These calculated values have been blurred a little, so none is exact.

Approximate r2SCAN+rVV10 with HSE06 band edges hole barrier for CoSi(100)/cubic CsPbBr3(100) (remark: this method failed a lab check: a barrier's change between two metals on one substrate): about 0.80 eV.
The approximate r2SCAN with HSE06 band edges value of the hole barrier for a PdSi/Si(100) Schottky junction (remark: this method failed its lab check) is 0.6 eV.
If you need the hole barrier for ZrNi3 on Ge(001) (remark: this method failed its lab check), approximate r2SCAN with HSE06 band edges gives 0.37 eV.
Evaluating the hole barrier for a Ta/AlGaAs2(001) Schottky junction (remark: this method failed a lab check: a barrier's change between two contacts on one III–V crystal; this method failed a lab check: a barrier's change between two nitrides or other such compounds on Si or Ge) with approximate r2SCAN with HSE06 band edges gives 0.74 eV.
At the approximate r2SCAN+rVV10 with HSE06 band edges level, the hole barrier for Mn2Au(001)/MgO(100) (remark: this method failed a lab check: a barrier's change between two metals on one substrate) is about 2.3 eV.
The predicted hole barrier for Co2Si(001)/V2O5(001) (remark: this method failed a lab check: a barrier's change between two metals on one substrate), using approximate r2SCAN+rVV10 with HSE06 band edges, is about 2.37 eV.
For Pd3Sn on Si(110) (remark: this method failed its lab check), the approximate r2SCAN with HSE06 band edges hole barrier is 0.2 eV.
If approximate r2SCAN with HSE06 band edges is used for NiSi2 on InGaP2(001) (remark: this method failed a lab check: a barrier's change between two contacts on one III–V crystal; this method failed a lab check: a barrier's change between two nitrides or other such compounds on Si or Ge), the resulting hole barrier is 0.70 eV.
As for PaAs(100)/SrBi2Ta2O9(100) (remark: this method failed a lab check: a barrier's change between two metals on one substrate), the hole barrier with approximate r2SCAN+rVV10 with HSE06 band edges comes out at 3.64 eV.
Entry for 1L InSe on a TaC(100) electrode (remark: this method failed a lab check: a barrier's change between two contacts, against spectra): approximate r2SCAN+rVV10 with HSE06 band edges hole barrier = about 2.58 eV.
Evaluating the hole barrier for crystalline Al on amorphous Al2O3 with 2 O/nm² between them (remark: a learned potential made the glass; doubtful) with approximate r2SCAN with HSE06 band edges gives about 5.20 eV.
Property: hole barrier; system: a NiB/GaN(0001) Schottky junction (remark: this method failed its lab check); approximate r2SCAN with HSE06 band edges value: about 1.80 eV.
Checked the approximate r2SCAN with HSE06 band edges hole barrier for a HfSi2/ZnTe(001) Schottky junction (remark: this method failed a lab check: a barrier's change between two contacts on one III–V crystal; this method failed a lab check: a barrier's change between two nitrides or other such compounds on Si or Ge) and got 1.2 eV.
System: 1L PbI2 on a Ti(10-10) electrode (remark: the sheet didn't stay whole; this method failed a lab check: a barrier's change between two contacts, against spectra); functional: approximate r2SCAN+rVV10 with HSE06 band edges; hole barrier: about 2.10 eV.
